Estimates, from a fitted model

# ML-estimated energy gap [electron volts]; ML-estimated thermal conductivity [W/(cm K)]; ML-estimated volume per atom [Å³]; ML-estimated bulk modulus B [GPa]; ML-estimated highest phonon frequency [cm⁻¹]
HgK6Te4: 1.91 0.0070 39 17.1 159
ZnSc1.88Dy0.12S4: 2.11 0.0308 21 84 382
K2Na8Se6Zn: 2.80 0.0145 26 25.4 231
BaNi0.85Zn0.15S2: 0.90 0.0093 23 52 379
SiCd2 [I-42d]: 0.50 0.063 22 62 218
GaNaO8W2: 4.06 0.0242 12.1 99 958
ZnO0.94S0.06: 3.13 0.156 12.4 135 566
HfS0.75Se1.25: 1.45 0.055 24 37.5 301
Eu2YTbS5: 1.57 0.0153 25 62 300
AlMg3N3 [P6_3/mmc]: 3.55 0.081 12.1 122 820
RbSe3TbZn [Cmcm]: 2.46 0.0115 28 28.8 229
CZn2: 1.30 0.136 11.8 142 438
BaReS4: 1.64 0.0169 26 31.3 483
AlSbTe3: 0.86 0.0073 32 26.3 318
Ba2LiOs0.9Te0.1O6: 0.89 0.0175 13.4 97 769
C0.8Si0.2: 3.55 4.02 8.1 275 1214
Dy2S2.92Se0.08: 2.71 0.0162 22 84 342
FeMn2Na2S8Sn2: 1.63 0.0139 24 39.1 365
Al4Cd2HInO10: 4.12 0.0388 10.5 160 1201
GaN0.97As0.03: 2.94 0.63 11.7 193 687
Ba5Ga6Se15Zn: 2.55 0.0073 28 35.8 302
Br6IrO12Tl3 [Fm-3m]: 2.02 0.0114 20 23.6 862
CdP2Zn2: 1.07 0.0215 18.9 70 306
AsF3: 6.23 0.0129 16.5 9.1 686